# A fitted model's guesses for possibly hypothetical materials

Compound & Space group & Case & Functional & Result \\
\hline
CsRbCS3 & C2 & - & ML-r2SCAN meta-GGA & electronic contribution to the dielectric constant from r2SCAN 3.14 \\
cubic perovskite rubidium copper trifluoride & - & (110) slab & ML-r2SCAN meta-GGA & surface energy 0.53 J/m^2 \\